Predictions of a model fitted to DFT for known or invented materials (not first-principles results):

[ML-r2SCAN+U] ordered VI0.5Br2.5 in P1, #1: hole DOS mass mdh = 5.5 m₀